Properties predicted by machine learning for materials that may not exist (not simulated directly)

[ML-r2SCAN with HSE06 band edges] K6Mg11Si5P16 in Ibam, P vacancy (remark: further charges may be stable): E(+/0) - E_VBM = 1.45 eV
[ML-r2SCAN+rVV10] ZnCd2Hg2AsI9 in Pm (remark: without LO-TO splitting): highest optical phonon frequency at Γ = 219 cm^-1
[ML-DFT (r2SCAN)] GaSb (110) with a W2B overlayer: interface energy per unit area = 1.89 J m-2
[ML-r2SCAN with HSE06 band edges] Ra2TeF2 in I4/mmm, interstitial Te, in the growth that favours it most (remark: further charges may be stable): formation energy for EF in the middle of the band gap = 2.16 eV